Estimates for ideal, clean interfaces

ML-estimated r2SCAN+rVV10 predicts that I4/mmm In(110) on Pm-3n Mo3Ge(100) has an ideal work of separation of 2.73 J m⁻².
ML-estimated r2SCAN+rVV10 predicts that Pnma NiGe(101) on R-3m RbLuSe2(10-14) (remark: this method failed a lab check: work of separation) has an ideal work of separation of 0.92 J m⁻².
ML-estimated r2SCAN+rVV10 predicts that orthorhombic Ag₂SO₄(001) covered by cubic ScAl₃(111) (remark: this method failed a lab check: work of separation) has an ideal work of separation of 1.94 J m⁻².
ML-estimated r2SCAN+rVV10 predicts that cubic BaSe(100) covered by cubic Mo₃Si(110) (remark: this method failed a lab check: work of separation) has an ideal work of separation of 1.38 J m⁻².